Estimates, from a fitted model

Columns: ML-estimated band-gap energy [electronvolts]; ML-estimated volume per atom V₀ [Å³]
Pr6Bi4O15 (praseodymium bismuth oxide) | 2.76 16.48
Rb2Ce3Bi3S10 | 1.16 27.6
H2GeF4Br2 | 4.81 18.21
ZnAsS3 | 2.44 21.5
Ag1.92Zn0.882Cd0.098Ga0.18Si0.85Se4 | 2.19 23.8
K10Zn4Ge4Se0.5S16.5 | 3.13 25.7
Y1.07Sc0.93O3 (yttrium scandium oxide) | 5.91 12.40
Cd3(Cl25C4)2 | 4.19 26.9